| compound | symmetry | system | functional | remark | result |
|---|---|---|---|---|---|
| a-Si$_{23.9}$Y$_{5.6}$La$_{3.9}$Sc$_{1.8}$O$_{64.8}$ | - | - | ML-r2SCAN | a learned potential made the glass | formation energy -3.2 eV/atom |
| W(H) alloy at 500 K | - | - | ML-r2SCAN | - | free energy of segregation to grain boundaries -1.4 eV |
| Ni$_2$P in contact with ZnO (10-10) | - | - | ML-r2SCAN | - | interface energy 1.2 J/m² |
| rhombohedral CdGa$_2$O$_4$ (cadmium gallium oxide) | No. 166 | - | ML-r2SCAN | - | electronic permittivity 3.8 |
| In$_{0.25}$Al$_{0.375}$Ga$_{0.375}$As/Zn$_{0.5625}$Mg$_{0.4375}$S$_{0.4375}$Te$_{0.5625}$ on a (001) InP substrate | - | - | ML-HSE06 with spin–orbit coupling | this method failed a lab check | electron barrier from the first layer into the second 0.6 eV |
| cubic Cs$_7$Ag$_{36}$S$_{22}$ (cesium silver sulfide) | No. 225 | neutral sulfur vacancy (V$_{S}$), S-rich conditions | ML-r2SCAN+rVV10 | - | formation energy 1.1 eV |
| SrSnO$_3$/Sr$_{0.5}$Pb$_{0.5}$TiO$_3$ on a (001) K$_{0.5}$Na$_{0.5}$Ta$_{0.25}$Nb$_{0.75}$O$_3$ substrate | - | - | an ML model of a dielectric-dependent hybrid with spin–orbit coupling | this method failed a lab check | hole barrier from the first layer into the second -1.8 eV |
| C15H12MoN2O6 | P-1 | - | ML-r2SCAN+rVV10 | - | mean electron effective mass 8 m_e |
| rhombohedral ordered Ga$_{0.5}$Al$_{0.5}$GeTe$_{0.25}$Se$_{0.75}$ | No. 160 | - | ML-r2SCAN+rVV10 | - | shear modulus 24 GPa |
| amorphous Ge22Se38Te40 | - | - | ML-r2SCAN with HSE06's shift | a learned potential made the glass; this method failed a lab check | estimated Tauc gap 1.0 eV |
| monoclinic C$_4$H$_9$NO | No. 14 | pair of H_C and C_H antisite defects, charge: 0 | ML-r2SCAN | - | energy to exchange two nearby atoms 0.8 eV |
| Cu6SnWS8 | F-43m | Nb on Sn's site, in the growth that favours it most | ML-r2SCAN with HSE06 band edges | further charges may be stable | formation energy with Fermi level in mid gap 0.7 eV |